Compound; Symmetry; Case; Functional; Remark; Result
Sc2TiS5; No. 12; antimony on the sulfur site; ML-hybrid DFT (HSE06); further charges may be stable; transition level above valence band (0/-1) 0.8 eV
hexagonal MoSe2(0001)/cubic PtP2(100) interface; -; -; ML-r2SCAN+rVV10; this method failed a lab check; work of separation 0.4 J/m²